crystal, symmetry, system, theory, remark, result
amorphous Sn38Ge6Te56, -, -, ML-r²SCAN with HSE06's shift, a learned potential made the glass; this method failed a lab check, estimated E_Tauc 0.44 eV
Li8Y2TaCO11, P-1, -, ML-HSE06 hybrid DFT, -, estimated bandgap energy 3.41 eV
amorphous SiO₂/HfO₂ stack with an oxide layer whose cations are 75% niobium and 25% tungsten, -, -, ML-r2SCAN meta-GGA, a learned potential made the glass; this method failed a lab check; the HfO2 is largely crystalline, shift in threshold voltage -0.226 V
C4SnO4, P-1, "(010) surface, from the bulk band edges", ML-HSE06 hybrid DFT, -, ionization potential 6.11 eV
Te₃Ti₂Zr₃(101̄0), P6₃/mcm, -, an ML model of the study of adsorption in HSE06+D4 (starting from r²SCAN's structures), -, ΔE_ads of H (HSE06-D4) -1.27 eV
CaGd₂Mg₃O₁₀Rh₂, P1, temperature: 300 K, ML-r²SCAN+rVV10, -, lattice thermal conductivity without isotope scattering 4.7 W/mK
melt-quenched amorphous SiWOx (Si:W = 82:18), -, -, ML-r2SCAN meta-GGA, a learned potential made the glass, estimated band gap Eg including band-tail states 3.80 eV
NbO₄Pu, C2/c, -, ML-HSE06 hybrid DFT, -, estimated bandgap energy 2.51 eV